| Compound | Space group | System | Method | Defect formation energy [eV] |
|---|---|---|---|---|
| SrMgTi3Ni3 | Fm-3m | neutral Mg vacancy, Mg-rich | ML-r2SCAN | 1.56 |